Within ML-DD-RSH-CAM, a nitrogen monovacancy (VN) in orthorhombic Zn$_{2}$TaN$_{3}$ (Cmc2$_{1}$) (remark: further charges may be stable) is found to have a transition level below conduction band (+1/0) of 1.02 eV.
Interstitial P in Sr3AlP3 (Cmce) was studied in ML-r²SCAN+rVV10 with HSE06 band edges (remark: further charges may be stable), where its transition level below conduction band (+1/0) equals 1.05 eV.
A substitutional nickel impurity at the copper site (NiCu) in stannite-type CuZn$_{2}$GaS$_{4}$ was studied in ML-r²SCAN with HSE06 band edges (remark: further charges may be stable), where its transition level below conduction band (+1/0) equals 1.67 eV.
A substitutional strontium impurity at the potassium site (SrK) in tetragonal KHF$_{2}$ (I4/mcm) was studied in ML-r²SCAN with HSE06 band edges (remark: further charges may be stable), where its transition level below conduction band (+1/0) equals 0.64 eV.
Within ML-r²SCAN with HSE06 band edges, a substitutional magnesium impurity at the aluminum site (MgAl) in orthorhombic La$_{3}$AlO$_{6}$ (Cmc2$_{1}$) (remark: further charges may be stable) is found to have a transition level below conduction band (+1/0) of 5.51 eV.
Within ML-r²SCAN+rVV10 with HSE06 band edges, Sn on Bi's site in BiF5 (I4/m) (remark: further charges may be stable) is found to have a transition level below conduction band (+1/0) of 2.86 eV.
Within ML-DD-RSH-CAM, antisite nitrogen on the molybdenum sublattice (NMo) in hexagonal Mo$_{3}$N$_{4}$ (P6$_{3}$/m) (remark: further charges may be stable) is found to have a transition level below conduction band (+1/0) of 1.04 eV.
A substitutional cerium impurity at the magnesium site (CeMg) in cubic Mg$_{3}$WN$_{4}$ (P$\bar{4}$3m) was studied in ML-r²SCAN with HSE06 band edges (remark: further charges may be stable), where its transition level below conduction band (+1/0) equals 0.58 eV.